ML-DFT (r2SCAN) gives CsInGe2I6 (R3) an electronic contribution to the dielectric constant from r2SCAN of 7.0.
ML-r²SCAN+D3 predicts that melt-quenched amorphous germanium-arsenic-selenium (4 at.% Ge, 35 at.% As and 61 at.% Se) (remark: a learned potential made the glass) has a formation energy per atom of 0.0 eV/atom.
ML-r²SCAN+rVV10 with HSE06 band edges predicts that monolayer InSe on Re(0001) (remark: this method failed a lab check) has an n-type barrier height of 0.7 eV.
ML-r²SCAN+rVV10 predicts that cubic SrPd2 (111) on top of orthorhombic ZnSb (001) (remark: this method failed a lab check) has a work of separation (WoS) of 1.8 J m-2.
ML-r²SCAN+rVV10 with HSE06 band edges predicts that rhombohedral Sb (01-15) deposited on tetragonal Ag2BaGeS4 (110) (remark: this method failed a lab check) has an n-type barrier height of 1.1 eV.
ML-r²SCAN+rVV10 predicts that a Bi (0001)/La-ended La2SiO5 (010) stack (remark: this method failed a lab check) has an interfacial cleavage energy of 0.4 J m-2.
ML-r²SCAN with HSE06 band edges predicts that a V(P) center in TaZn2P3 (Cmc21) (in the growth that favours it most) (remark: further charges may be stable) has a formation energy with the Fermi level at midgap of 2.1 eV.
ML-DFT (r2SCAN) gives KSn3ScO8 (P-1) a static relative permittivity of 10.
ML-r²SCAN+rVV10 predicts that amorphous Al56Zn32Mg12 oxide (remark: a learned potential made the glass) has a density of 3.7 g/cm^3.
ML-DFT (r2SCAN) predicts that Al2Zn3Ni2BiIr4Pt6 (P-6m2) has an elastic shear modulus of 76 GPa.
ML-DFT (r2SCAN) gives Y2NiSnSe6 (P21/c) an estimated electronic band gap of 0.5 eV.
ML-r²SCAN+rVV10 predicts that the (11-20) surface of AlO(OH) (P63mc) has a specific surface energy of 1.5 J m-2.
ML-DFT (r2SCAN) gives Ga6CuSb2 (P-6m2) an estimated electronic band gap of 0.0 eV.
ML-DFT (r2SCAN) gives the (100) surface of NaY2F7 (Cmmm) an ionisation energy of 9.1 eV.
ML-DFT (r2SCAN) gives Na2Sc2ZrS6 (P-1) an average electron effective mass of 1.0 m₀.
ML-hybrid DFT (HSE06) predicts that SrYGaTiO6 (P21) has an estimated electronic band gap of 5.0 eV.
ML-r²SCAN with HSE06 band edges gives a Li(i) center in SnO2 (P42/mnm) (remark: further charges may be stable) a (+/0) CTL above the VBM of 2.8 eV.
ML-DFT (r2SCAN) predicts that amorphous Zr93Sr7 oxynitride with 36% N (remark: a learned potential made the glass) has an ε(0) of 27.
ML-r²SCAN+U predicts that Sr6NiCr(BO3)6 (P-1) (at 300 K) has a kL (no isotope scattering) of 2.3 W/(m K).
ML-r²SCAN+rVV10 with HSE06 band edges gives monolayer arsenene/Au (111) (remark: this method failed a lab check) an n-type barrier height of 0.7 eV.
ML-hybrid DFT (HSE06) predicts that the (111) facet of Ra2Pa2O7 (Fd-3m) (from the bulk band edges) has an ionisation energy of 4.8 eV.
ML-r²SCAN+rVV10 predicts that anti-ThCr2Si2-type Gd2BiO2 (001) on top of tetragonal Ga2AsP (100) [zincblende (110)] (remark: this method failed a lab check) has a work of separation (WoS) of 2.2 J m-2.
ML-r²SCAN with HSE06's shift predicts that melt-quenched amorphous indium-germanium-sulfur (54 at.% In, 24 at.% Ge and 22 at.% S) (remark: a learned potential made the glass; this method failed a lab check) has an estimated Tauc gap of 0.3 eV.
ML-DFT (r2SCAN) gives Ag3BS3 (I4122) an ε∞ of 7.0.
ML-DFT (r2SCAN) gives the (100) facet of Ac2Si2O7 (P21/c) a specific surface energy of 0.8 J m-2.
ML-DFT (r2SCAN) gives the (10-11) facet of VCrB4 (P6/mmm) a WF of 4.7 eV.
ML-r²SCAN+rVV10 gives Pnma GeS(100) on Pnma Ni2Si(001) (remark: this method failed a lab check) a work of separation (WoS) of 1.6 J m-2.
ML-r²SCAN+rVV10 with HSE06 band edges gives monolayer WS2/In (001) (remark: this method failed a lab check) an n-type barrier height of 0.5 eV.
ML-hybrid DFT (HSE06) predicts that Tl2Ca2CuO6 (I4/mmm) has an estimated electronic band gap of 0.7 eV.
ML-r²SCAN+rVV10 predicts that RbScGe2I8 (P-1) has a hole mass of 1.4 m₀.
ML-r²SCAN+rVV10 gives amorphous Ge36Ba22Te42 (remark: a learned potential made the glass) a density of 5.3 g/cm^3.
ML-DFT (r2SCAN) gives Fr4Sc4AsP3O18 (P-1) (at 300 K) a kL (no isotope scattering) of 1.0 W/(m K).